Machine-learning estimates, not calculations

Formula  Symmetry  System  Functional  Neutral-state association energy [eV]
HfO2  Pca21  vacancy of Hf next to a vacancy of Hf  surrogate HSE06  1.51